Machine-learning estimates, not calculations

Formula  Functional  Remark  Result
trigonal Co2AlSi2 (0001)/spinel Ag2MoO4 (111)  ML-r2SCAN+rVV10  this method failed a lab check: work of separation  interface separation energy 1.28 J m⁻²
hexagonal Nb2GaC (0001)/trigonal Co2AlSi2 (0001)  ML-r2SCAN+rVV10  -  interface separation energy 4.28 J m⁻²
cubic PdCu3 (110)/cubic Cs2TeBr6 (100)  ML-r2SCAN+rVV10  this method failed a lab check: work of separation  interface separation energy 0.41 J m⁻²
monoclinic CuAl (10-1)/hexagonal LaZn5 (0001)  ML-r2SCAN+rVV10  -  interface separation energy 2.59 J m⁻²
rhombohedral KYS2 (10-14)/zinc-blende BeTe (110)  ML-r2SCAN+rVV10  -  interface separation energy 0.47 J m⁻²
orthorhombic PtGe (101)/rhombohedral Sb (0001)  ML-r2SCAN+rVV10  -  interface separation energy 1.13 J m⁻²
double perovskite Ca3WO6 (10-1)/cubic SiGe (110)  ML-r2SCAN+rVV10  -  interface separation energy 1.79 J m⁻²
hexagonal BaAg5 (11-21)/A15 Nb3Au (100)  ML-r2SCAN+rVV10  -  interface separation energy 2.49 J m⁻²
tetragonal Zr2Si (001)/CsCl-type LiTl (100)  ML-r2SCAN+rVV10  -  interface separation energy 2.47 J m⁻²
trigonal La2O3 (0001)/TiO2 (101) [I41/amd]  ML-r2SCAN+rVV10  -  interface separation energy 1.49 J m⁻²
Pm-3m ScAl3(110) on Pnma CsPbBr3(010)  ML-r2SCAN+rVV10  this method failed a lab check: work of separation  interface separation energy 1.17 J m⁻²
fcc Au (100)/hexagonal CdS (10-10)  ML-r2SCAN+rVV10  this method failed a lab check: work of separation  interface separation energy 1.05 J m⁻²
Fm-3m LuS(100) on Fd-3m HfMo2(111)  ML-r2SCAN+rVV10  -  interface separation energy 2.6 J m⁻²
orthorhombic BaGeO3 (001)/hexagonal MgTe (10-10)  ML-r2SCAN+rVV10  -  interface separation energy 0.69 J m⁻²
α-V3S (110)/cubic Sc3InN (100)  ML-r2SCAN+rVV10  -  interface separation energy 3.39 J m⁻²
Al2SiO5 (001) (andalusite structure)–Pb (001) interface  ML-r2SCAN+rVV10  this method failed a lab check: a work of adhesion's change between two substrates  work of interfacial separation per unit area 0.43 J m⁻²